Surrogate-model predictions

1. h-BN [P63/mmc], Al on B's site next to Zr on B's site: surrogate HSE06 binding energy (positive if they attract) (Al_B(0) + Zr_B(0) → Al_B–Zr_B(0)) 0.58 eV
2. rock-salt MgO, Al substituting for Mg as a nearest neighbour of C at a site normally held by O: surrogate HSE06 binding energy (positive if they attract) (between neutral defects) 4.14 eV
3. quartz (SiO2) [P3221], nearest-neighbour configuration of a single Al atom replacing Si and one Zn atom in place of a host Si atom: estimated HSE06 binding energy at E_F = the valence band's top 0.96 eV
4. cubic GaAs, complex of Si at a site normally held by Ga and one Se atom in place of a host As atom at nearest-neighbour separation: ML-estimated HSE06 binding energy for Se_As(+1) + Si_Ga(+1) → Se_As–Si_Ga(+2) -0.57 eV
5. litharge-type SnO, substitutional tungsten on the tin sublattice beside strontium replacing a tin atom: ML-HSE06 binding energy, neutral complex from neutral partners 0.12 eV
6. bixbyite In2O3, nearest-neighbor pair of Y on the In site and Ca substituting for In: surrogate HSE06 binding energy, neutral complex from neutral partners 0.09 eV
7. 2H-WSe2, Se monovacancy adjacent to the Ga-on-W substitution: ML-predicted HSE06 binding energy (positive if they attract) (Ga_W(+1) + v_Se(0) → Ga_W–v_Se(+1)) 1.21 eV
8. monoclinic HfO2, Li on Hf's site next to W on Hf's site: ML-HSE06 binding energy of the neutral pair 4.53 eV